Output of a DFT surrogate for materials that may not exist (not calculations)

ML-r2SCAN+rVV10 run on CaHgBa2Te4 (P2/m, monoclinic), at a temperature of 300 K finished: isotopically pure lattice thermal conductivity = 0.8 W/(m K)
ML-r2SCAN meta-GGA run on Sn2ZrO6 (Pbcn, orthorhombic), (110)-oriented surface finished: ionization potential = 7.1 eV
ML-r2SCAN+rVV10 with HSE06 band edges run on KTi2VS6 (P-31m), Br on S's site (remark: further charges may be stable) finished: transition level above valence band (+1/0) = 1.0 eV
ML-r2SCAN+rVV10 run on Ge3As2Se3 (C2, monoclinic) finished: mean electron effective mass = 0.4 electron masses
ML-HSE06 hybrid DFT run on Hg2Fr2F7 (C2/m, monoclinic) finished: estimated band gap = 0.1 eV
ML-r2SCAN meta-GGA run on Be4ZnTe5 (Cmc21, orthorhombic), (100)-oriented surface finished: ionization potential = 5.6 eV
ML-r2SCAN meta-GGA run on IrPdSr2O6 (R-3, rhombohedral) finished: estimated band gap = 0.1 eV
ML-r2SCAN meta-GGA run on ScPd2Ga on AlN(0001) finished: interface energy = 1.5 J/m²